Estimates, from a fitted model

# ML-estimated linear thermal expansion coefficient [10⁻⁶/K]; ML-estimated highest Γ-point phonon frequency [THz]; ML-estimated bulk modulus [GPa]; ML-estimated formation enthalpy [eV/atom]; ML-estimated volume per atom [Å³]
Li6SrO4 19.5, 18, 78, -2.2, 10.0
SrBF$_6$ 21.2, 28, 49.1, -3.4, 12.1
Cd$_{0.75}$Hg$_{0.25}$Se 3.1, 5.9, 51, -0.60, 28
H$_7$InS$_2$C$_3$ 25.9, 90, 10.5, -0.09, 12.3
TlLaO$_2$ 13.3, 12, 64, -2.5, 19.1
MgZrCoO$_4$ (space group Pnma) 9.7, 22, 151, -2.9, 11.3
Al$_2$RhSi 11.9, 13, 149, -0.63, 14.6
SmCI$_7$ 30.0, 19, 10.3, -0.46, 42
CdSb$_3$ 10.4, 5.2, 38.2, -0.03, 30
Cs$_3$CrI$_4$O$_{14}$ 31.5, 27, 23.4, -1.0, 19.0
Mg$_2$Ge$_{0.03}$Si$_{0.97}$ 13.0, 8.4, 55, -0.23, 21
KYb(SO$_4$)$_2$ 14.5, 37, 47.1, -2.3, 13.4
Fe$_{1.55}$Ti$_{0.45}$O$_3$ 9.6, 22, 188, -2.1, 10.7
Fe$_{1.21}$Rh$_{0.79}$ 9.8, 7.5, 179, -0.14, 13.2
Nd2Ge2O7 8.2, 25, 133, -2.9, 13.3
Ni2Os2Se7 11.1, 8.1, 77, -0.34, 18.0
Ca$_3$W$_2$(GeO$_4$)$_3$ 7.5, 25, 123, -2.4, 12.5
RbYbTe$_2$O$_8$ 10.3, 26, 78, -1.9, 14.7
LaBa2TaO6 7.1, 23, 130, -3.4, 16.1
RbF$_3$H$_{12}$Sn$_2$ 31.6, 69, 10.1, -0.57, 13.4
TbMnAsSe 11.7, 7.1, 55, -1.3, 24
Bi$_4$Si$_3$Se$_{12}$ 13.8, 14, 33.5, -0.40, 27
InBi$_2$IO$_4$ 14.5, 16, 75, -1.4, 17.9
Y$_{2.91}$Ca$_{0.09}$GaO$_6$ 10.1, 21, 152, -3.5, 13.5